Calculated results with some random noise added

At the approximate HSE06 level, a vacancy on the In sublattice paired with substitutional O on the P site at nearest-neighbour distance in zinc-blende InP (remark: O_P–v_In(+4) can rearrange into a lower defect; the host may rearrange around O_P–v_In(+4); O_P–v_In(+2) can rearrange into a lower defect; O_P–v_In can rearrange into a lower defect; the host may rearrange around O_P–v_In(+2); at or just beyond a band edge in HSE06) shows a CBM-referenced depth of ε(+4/+2) of 0.31 eV.
At the approximate HSE06 level, the gallium vacancy beside magnesium at a gallium site in beta-Ga2O3 (C2/m) (remark: Mg_Ga–v_Ga(-3) may not be converged; Mg_Ga–v_Ga(-4) may not be converged; Mg_Ga–v_Ga can rearrange into a lower defect) shows a E(-3/-4) − E_VBM of 2.57 eV.
At the approximate HSE06 level, the nearest-neighbour pair of N at an interstitial site and one N atom in an interstitial position in monoclinic HfO2 shows a position of the -1/-2 level above the VBM of 3.52 eV.
According to approximate HSE06, a complex of a vacant O site and the O monovacancy at nearest-neighbour separation in hexagonal La2O3 has a (-2/-3) level measured from the valence band maximum of 4.89 eV.
At the approximate HSE06 level, W on Hf's site next to interstitial H in Hf0.5Zr0.5O2 in hafnia's polar orthorhombic form, with Hf and Zr in alternate (001) planes shows a binding energy of the pair in charge state 0 of 1.1 eV.
According to approximate HSE06, mobile interstitial Br with charge +1 in bixbyite Sc2O3 has a migration barrier (in all three dimensions) of 2.15 eV.
According to approximate r2SCAN, substitutional Be on the Al sublattice diffusing with a Al vacancy [-4] in Al2O3 (R-3c) (corundum) (remark: The guest and the vacancy have formal charges of one sign, so they may repel, and be kept together only by the definition) has a migration barrier (within the (0 0 1) plane) of 2.15 eV.
According to approximate HSE06, a complex of Mg at a site normally held by Ga and substitutional Zn on the Ga site at nearest-neighbour separation in zinc-blende GaAs (remark: Mg_Ga–Zn_Ga(-1) may not be converged) has a binding energy (positive if they attract) (Fermi level at the valence band's top) of 0 eV.
According to approximate HSE06, a complex of B substituting for Si and a C_O substitution in α-quartz SiO2 (remark: B_Si–C_O(+3) may not be converged; the host may rearrange around B_Si–C_O(+3)) has a transition level above valence band (+3/+1) of 1.43 eV.
At the approximate HSE06 level, the Ag interstitial with charge 0 in cubic BN (unpaired electrons: 1) shows a migration barrier (in all three dimensions) of 2.62 eV.
At the approximate HSE06 level, the Sn_Ga-F_i pair in wurtzite GaN (remark: F_i can rearrange into a lower defect) shows an association energy for Sn_Ga(+1) + F_i(0) → Sn_Ga–F_i(+1) of 0.28 eV.
At the approximate HSE06 level, the 1NN complex of the P monovacancy with one Cd atom in place of a host Ga atom in zinc-blende GaP (remark: v_P can rearrange into a lower defect) shows an energy gain upon Cd_Ga(-1) + v_P(+3) → Cd_Ga–v_P(+2) of 1.75 eV.
At the approximate HSE06 level, the nearest-neighbour configuration of O occupying one N site and a single Zr atom replacing Al in wurtzite AlN (P63mc) shows a ε(+2/+1) referenced to the valence band edge of 3.44 eV.
At the approximate HSE06 level, the Ti_Mo-V_Mo pair in 2H-MoS2 (P63/mmc) shows a (-1/-2) level measured from the valence band maximum of 0.55 eV.
At the approximate HSE06 level, the As_Si-O_i complex in c-Si shows a binding energy for As_Si(+1) + O_i(0) → As_Si–O_i(+1) of 0.62 eV.
At the approximate HSE06 level, Mg on Al's site next to Sr on La's site in rhombohedral LaAlO3 (R-3c) shows an energy released by the reaction Mg_Al(0) + Sr_La(0) → Mg_Al–Sr_La(0) of 0.26 eV.
According to approximate r2SCAN, N in interstitial configuration [+1] in CdTe (zinc-blende, unpaired electrons: 2) has a migration barrier (in all three dimensions) of 1.42 eV.
According to approximate r2SCAN, As_i carrying total charge -1 in rock-salt MgO has an energy barrier for diffusion (excluding formation) (in all three dimensions) of 1.04 eV.
According to approximate HSE06, Sn substituting for Ga with a single Ga vacancy as its nearest neighbour in InGaZnO4 (P2/m) (an ordered alloy) (remark: v_Ga can rearrange into a lower defect) has a binding energy (positive if they attract) (Sn_Ga(+1) + v_Ga(-3) → Sn_Ga–v_Ga(-2)) of 1.28 eV.
At the approximate HSE06 level, vanadium hopping between interstitial positions in wurtzite zinc monoxide (charge state +2, unpaired electrons: 3) (remark: In r2SCAN a form with the displaced host atom further from the guest, or the host further rearranged, lies up to 0.2 eV below the lowest compact form; At the lowest form or the saddle a carrier is only weakly bound, and spreads over much of the supercell) shows a migration barrier (within the (0 0 1) plane) of 1.22 eV.
According to approximate HSE06, Ta at a Zr site paired with interstitial O in monoclinic ZrO2 (remark: Ta_Zr–O_i(-2) is lower with its parts further apart) has a transition level above valence band (-1/-2) of 5.21 eV.
According to approximate HSE06, interstitial O in c-In2O3 has a 0/-2 level, VBM-referenced of 2.12 eV.
At the approximate HSE06 level, a single Hf atom replacing Si adjacent to a single P atom replacing Si in β-Si3N4 (remark: some electrons of Hf_Si–P_Si(-5) may be the host's own; Hf_Si–P_Si(-5) may not be converged) shows a thermodynamic charge transition level (-3/-5) from the valence band of 5.45 eV.
At the approximate HSE06 level, B on C's site next to P on Si's site in 4H-SiC shows an energy of the +1/0 transition above the valence band top of -0.19 eV.